crystal	method	remark	work of interfacial separation [J/m2]
P213 CoSi(111) on I4/mmm Ca4As2O(001), fit 2	ML-r2SCAN+rVV10	this method failed a lab check	1.82